Surrogate-model predictions

Crystal; Method; Remark; W_sep [J m-2]
TaN (10-10) [P-6m2]/hexagonal WN (0001); ML-estimated r2SCAN+rVV10; -; 3.71
Fm-3m TiC(100) on Fm-3m Rb2PbCl6(100); ML-estimated r2SCAN+rVV10; this method failed a lab check: work of separation; 0.25
orthorhombic BaI2 (100)/monoclinic TaON (100); ML-estimated r2SCAN+rVV10; -; 0.67
Re (0001) in contact with LaInO3 (100); ML-estimated r2SCAN+rVV10; this method failed a lab check: a work of adhesion's change between two substrates; 2.14
monoclinic Pt3Si (10-1)/cubic ZrOS (110); ML-estimated r2SCAN+rVV10; this method failed a lab check: work of separation; 1.63
cubic SnF3 (100)/β-BeO2H2 (011); ML-estimated r2SCAN+rVV10; -; 0.53
P63/mmc WB2(0001) on Pmmn Cu3Ge(001); ML-estimated r2SCAN+rVV10; -; 4
tetragonal ZrS (001)/hexagonal ScB2 (11-20); ML-estimated r2SCAN+rVV10; -; 2.1